Pm-3m ErMg(110) on Pca21 ZrO2(100), fit 4 was studied in ML-r2SCAN+rVV10 with HSE06 band edges (remark: this method failed a lab check; 4f levels left out), where its electron barrier equals 0.9 eV.
Within ML-r2SCAN+rVV10 with HSE06 band edges, the Ti(10-11) [P63/mmc]/La2GeI2(0001) [R-3m] contact (remark: this method failed a lab check) is found to have an electron barrier of -0.1 eV.
Within ML-r2SCAN+rVV10 with HSE06 band edges, Fm-3m Al(100) on R-3 CaPdF6(01-12) (remark: this method failed a lab check) is found to have an electron barrier of 1.0 eV.
Within ML-r2SCAN+rVV10 with HSE06 band edges, the Nb3Au(110) [Pm-3n]/RbLaO2(10-11) [R-3m] contact (remark: this method failed a lab check) is found to have an electron barrier of 0.6 eV.
Within ML-r2SCAN+rVV10 with HSE06 band edges, the Pd2Si(0001) [P-62m]/GeO2(100) [P42/mnm] contact (remark: this method failed a lab check) is found to have an electron barrier of -0.1 eV.
Within ML-r2SCAN+rVV10 with HSE06 band edges, the Pt(111) [Fm-3m]/MgO(100) [Fm-3m] contact (remark: this method failed a lab check) is found to have an electron barrier of 4.3 eV.
Within ML-r2SCAN+rVV10 with HSE06 band edges, the Sn(100) [I41/amd]/Bi4Te3(10-11) [R-3m] contact (remark: this method failed a lab check) is found to have an electron barrier of 0.1 eV.
Within ML-r2SCAN+rVV10 with HSE06 band edges, the TaN(10-10) [P-6m2]/HfZrO4(001) [P-1] [baddeleyite (001)] contact (remark: this method failed a lab check) is found to have an electron barrier of 2.2 eV.
P4/mmm MnIr(112) on P63/mmc InGaO3(11-20), fit 2 was studied in ML-r2SCAN+rVV10 with HSE06 band edges (remark: this method failed a lab check), where its electron barrier equals 0.3 eV.
the CoPt(100) [P4/mmm]/MgCl2(0001) [P-3m1] contact was studied in ML-r2SCAN+rVV10 with HSE06 band edges (remark: this method failed a lab check), where its electron barrier equals 1.7 eV.
Within ML-r2SCAN+rVV10 with HSE06 band edges, the SrMg(111) [Pm-3m]/SrZn2P2(0001) [P-3m1] contact (remark: this method failed a lab check) is found to have an electron barrier of 0.6 eV.
the TiSi2(021) [Cmcm]/BaMg2P2(0001) [P-3m1] contact was studied in ML-r2SCAN+rVV10 with HSE06 band edges (remark: this method failed a lab check), where its electron barrier equals 0.5 eV.